ML estimates for known or invented materials (not simulated directly)

## CaYGa3O7 (Cmm2)
ML-r²SCAN results
mean electron mass: 0.4 m_e

## Cd2SiO4 (Fd-3m), interstitial Si
ML-HSE06 results
remark: further charges may be stable
transition level above valence band (+1/0): 3.1 eV

## EuY₈In₇O₂₄(-111) slab (P-1)
ML-r²SCAN results
surface energy: 1.2 J/m2

## rhombohedral PdCoO₂(0001)/cubic MnS(100) contact
ML-r²SCAN+rVV10 with HSE06 band edges results
remark: this method failed a lab check
electron barrier: 1.1 eV

## NaNO3 (R-3c)
ML-r²SCANh results
electronic permittivity: 2.2

## a-HfO₂ with a Ni₃Cu metal gate, interfacial oxygen 7 nm⁻²
ML-r²SCAN results
remark: a learned potential made the glass; this method failed a lab check
effective work function: 5.6 eV

## LiFeGe (P21/m)
ML-r²SCAN results
energy of formation: -0.1 eV/atom

## Al₀.₅Ga₀.₅As₀.₁₂₅Sb₀.₈₇₅/AlAs₀.₃₁₂₅P₀.₁₈₇₅Sb₀.₅ heterojunction, pseudomorphic on InAs(110)
ML-HSE06 with spin–orbit coupling results
remark: this method failed a lab check
electron barrier from the first layer into the second: -0.2 eV